Bi7InSc24Se48 (Cm)
functional: ML-r2SCAN+rVV10
cohesive energy (E$_{coh}$): 4.70 eV per atom

tetragonal Ca2 In8 Si1 (P4/mmm, No. 123)
functional: ML-r2SCAN
cohesive energy (E$_{coh}$): 2.80 eV per atom

hexagonal Sc$_{4}$ZrC$_{3}$TlHF (P6$_{3}$mc, No. 186)
functional: ML-r2SCAN
cohesive energy (E$_{coh}$): 5.77 eV per atom

rhombohedral N1 Te2 W2 (R$\bar{3}$m, No. 166)
functional: ML-r2SCAN+rVV10
cohesive energy (E$_{coh}$): 5.50 eV per atom

monoclinic I6 Li3 Na1 Rb2 (C2/m, No. 12)
functional: ML-r2SCAN+rVV10
cohesive energy (E$_{coh}$): 2.82 eV per atom

tetragonal Pt2 Ta1 Zr3 (P4/mmm, No. 123)
functional: ML-r2SCAN
cohesive energy (E$_{coh}$): 6.77 eV per atom

trigonal Ag1 Cl6 K1 Pa1 (P$\bar{3}$1c, No. 163)
functional: ML-r2SCAN+rVV10
cohesive energy (E$_{coh}$): 4.03 eV per atom

V2Co2FeIrZn2 (P-4m2)
functional: ML-r2SCAN
cohesive energy (E$_{coh}$): 4.37 eV per atom

monoclinic Br8 Cl16 Cs7 K1 Mn4 Pb4 (C2, No. 5)
functional: ML-r2SCAN+rVV10
cohesive energy (E$_{coh}$): 3.37 eV per atom

trigonal B7 Si1 Zr4 (P$\bar{3}$1m, No. 162)
functional: ML-r2SCAN
cohesive energy (E$_{coh}$): 6.82 eV per atom

tetragonal Co1 La5 Se4 (I4/mmm, No. 139)
functional: ML-r2SCAN+rVV10
cohesive energy (E$_{coh}$): 5.51 eV per atom

cubic Cu1 S8 Zn5 (F$\bar{4}$3m, No. 216)
functional: ML-r2SCAN+rVV10
cohesive energy (E$_{coh}$): 3.21 eV per atom

orthorhombic Ag5 Mg1 Zn7 (Imm2, No. 44)
functional: ML-r2SCAN
cohesive energy (E$_{coh}$): 2.07 eV per atom

tetragonal O8 Ru1 Sn1 Sr4 (P4/mmm, No. 123)
functional: ML-r2SCAN+rVV10
cohesive energy (E$_{coh}$): 5.42 eV per atom

orthorhombic B4 Fe4 Ti3 V1 (Pmma, No. 51)
functional: ML-r2SCAN
cohesive energy (E$_{coh}$): 5.73 eV per atom

orthorhombic Au5 Cu1 Zr6 (Cmmm, No. 65)
functional: ML-r2SCAN
cohesive energy (E$_{coh}$): 5.07 eV per atom